Rough figures, taken from calculations and perturbed at random.

Note on Ru/Ga₂AsSb(001) (remark: this method failed a lab check: a barrier's change between two contacts on one III–V crystal; this method failed a lab check: a barrier's change between two nitrides or other such compounds on Si or Ge): Schottky barrier to the conduction band with approximate r2SCAN with HSE06 band edges is 0.0 eV.
When a Ga–Al defect pair (Ga_In–Al_In) in cubic indium oxide is treated with approximate DFT-r2SCAN, the (+/0) charge transition level above the VBM is 0.08 eV.
[approximate DFT-HSE06] The binding energy (positive if bound) for neutral defects for a vacancy–Si defect pair (V_O–Si_Zn) in wurtzite zinc oxide (#186) is about -1.06 eV.
The approximate DFT-r2SCAN prediction for the (-/2-) charge transition level above the VBM of a Ti–La defect pair (Ti_Hf–La_Hf) in HZO (#7, an ordered alloy) is about 3.7 eV.
Approximate r2SCAN+rVV10 with HSE06 band edges puts the conduction band discontinuity ΔEc (positive if higher in ZrS₃) for 1L-ZrS₃/1L-GeH (remark: unreliable, as it has next to no gap) at -1.3 eV.
Question: For Sb in place of As or P at the interface of In0.5Al0.5As on InP(001) (1.43×10¹⁴ per cm²), what is the band offset shift (In₀.₅Al₀.₅As − InP) in approximate DFT-HSE06? Answer: 0.0 eV.
For Mn migration by the interstitial mechanism in Sc2O3 (Ia-3, bixbyite, charge +3, unpaired electrons: 4), the approximate DFT-r2SCAN E_mig for 3D diffusion is about 1.31 eV.
The (0/-) charge transition level above the VBM that approximate PBE0 assigns to B on Si's site next to Mg on Si's site in alpha-quartz SiO2 (P3221) is about 3.41 eV.
